Q: What does ML-r²SCAN on a learned potential's paths give for W vacancy hopping in cubic ScW3 in Fm-3m (path: the easiest)?
A: The migration barrier is 2.13 eV.